Estimates from a network trained on simulations for materials that may not exist

OSTi3 in Cmcm; ML-DFT (r2SCAN); Im ε_inter at ħω = 0.5 eV 64
Hf6Nb5Sc5W4 in P6mm; ML-DFT (r2SCAN); largest principal value of ωp 1.97 eV
KHC4O4Cl2 in Pbcm; ML-r²SCAN+rVV10; predicted volume deformation potential of the minimum direct band gap 0.92 eV
CuPt2Sr2 in Immm; ML-DFT (r2SCAN); stiffness coefficient c66 47.8 GPa